Ca3AlAs3 (space group Pnma) (at 300 K) was studied in ML-r²SCAN, where its 4ph percentage of the scattering rate of heat-carrying modes equals 6.4. monoclinic SrCu(SO₄)₂ (space group C2/m) was studied in ML-r2SCAN+U shifted to the HSE06 gap, where its η_max of an ideal 0.5 μm thick solar cell (direct transitions only) equals 0.1 %. Within ML-r2SCAN+rVV10, the Sr₂ZnN₂(001) [I4/mmm]/CdTe(110) [F4̄3m] interface is found to have an interface dipole Δ of -2.50 eV. trigonal Sr₆Ni₅O₁₅ (strontium nickel oxide) (space group P321) (absolute temperature 300 K) was studied in ML-r2SCAN+U, where its lattice thermal diffusivity equals 0.73 mm²/s. orthorhombic Ba-Sr-In compound Ba₄SrIn₂ (space group Cmmm) was studied in ML-r²SCAN, where its R(450 nm) equals 45.3 %. monoclinic BiB₃O₆ (space group P2₁/c) was studied in ML-r²SCAN, where its phonon free energy at 600 K equals 38 meV/atom. monoclinic La-Ir-Sn compound La₈IrSn₂ (space group C2/m) was studied in ML-r²SCAN, where its rms band velocity at the Fermi level equals 2.26 ×10⁵ m/s. an In₀.₃₁₂₅Ga₀.₆₈₇₅Sb/AlAs₀.₃₇₅Sb₀.₆₂₅ heterostructure, pseudomorphic on Ge(110) was studied in ML-HSE06 + spin-orbit coupling, where its estimated bandgap of the first layer equals 0.197 eV.